# Surrogate-model predictions

At the ML-DFT-r2SCAN level, Nb3Ga3Co13Si4Pt3 (R-3m) shows a B0 of 220 GPa.
At the ML-r²SCAN with HSE06 band edges level, GaN(000-1) covered by Nb3Pt (remark: this method failed a lab check) shows an electron injection barrier of 0.92 eV.
At the ML-r²SCAN+rVV10 level, the Cd(10-10)/ML SnS contact shows a Wad (unrelaxed) of 0.52 J m⁻².
At the ML-DFT-r2SCAN level, the TaYC2 (20-21) surface (P6_3/mmc) shows an E_surf of 1.83 J m⁻².
According to ML-DFT-r2SCAN, Ca2ScRuO6 (C2/m) has a hole effective mass of 3.05 m_e.
At the ML-DFT-HSE06 level, Ca2RhGe2 (C2/m) shows an estimated bandgap of 0.00 eV.
According to ML-r²SCAN+rVV10, HfTi4Te10 (P-3m1) has a formation energy of -0.83 eV atom⁻¹.
According to an ML model of a learned potential, melt-quenched amorphous SbTeS (atomic ratio Sb:Te:S = 27:65:8) has a mass per unit volume of 5.86 g cm⁻³.
According to ML-r²SCAN+rVV10, Ga4Ca (I4/mmm) has an estimated bandgap of 0.00 eV.
At the ML-r²SCAN+rVV10 with HSE06 band edges level, R-3m NaTmS2(10-14) on Cmcm AgCuS(110), fit 2 (remark: 4f levels left out) shows a VBO (NaTmS2 − AgCuS) of -1.57 eV.
At the ML-DFT-r2SCAN level, NbZn2Pd6 (P-62m) shows a Drude plasma energy ħΩ_p of 3.88 eV.
At the ML-r²SCAN+rVV10 with HSE06 band edges level, monolayer SnSe on Nb2CS2 (remark: this method failed a lab check) shows an electron injection barrier of 1.57 eV.
At the ML-r²SCAN+U level, NiCdP2O7 (P-1) (remark: without LO-TO splitting) shows a highest Γ-point phonon frequency of 1189 1/cm.
At the ML-r²SCAN+rVV10 with HSE06 band edges level, a cubic MgSe2(100)/SiO2(100) [P4_12_12] junction shows a VBO (MgSe2 − SiO2) of 3.34 eV.
According to ML-DFT-r2SCAN, Co6Sc2Sb (C2/m) has a shear modulus of elasticity of 46.7 GPa.
At the ML-DFT-HSE06 level, CdAg2Cs3Br9 (P-3m1) shows an estimated bandgap of 0.00 eV.
According to an ML model of a dielectric-dependent hybrid + spin-orbit coupling, the junction between CaSnxTi1−xO3 (x = 0.25) and KNbO3, pseudomorphic on SrZr0.5Ti0.5O3(001) (remark: this method failed a lab check) has a CBO (KNbO3 − CaSn0.25Ti0.75O3) of -0.84 eV.
According to ML-r²SCAN+rVV10, Zn4Si4P7N (P-1) has an isotopically pure average lattice thermal conductivity at room temperature (r2SCAN, BTE) of 18.2 W/m·K.
According to ML-r²SCAN+U+rVV10, RbNp2Cl8 (P-1) has a formation energy of -2.25 eV atom⁻¹.
At the ML-r²SCAN with HSE06's shift level, melt-quenched amorphous Si–Ta–P–O (28 at.% Si, 2.6 at.% Ta, 2 at.% P and 67.4 at.% O) (remark: a learned potential made the glass; this method failed a lab check) shows an estimated Tauc band gap of 6.00 eV.
At the ML-r²SCAN+U level, NiCuY2O5 (Pmn2_1) shows a formation energy of -2.61 eV atom⁻¹.
According to ML-DFT-r2SCAN, the V2Sr2O7 (-113) surface (P-1) has an ionization potential of 6.98 eV.
At the ML-DFT-r2SCAN level, BeTe(001) covered by IrSn shows a specific interface energy γi of 0.86 J m⁻².
At the ML-HSE06+D3 level, ordered Sn2GeOsSe0.5S3.5 (Pbca) shows an estimated bandgap of 1.58 eV.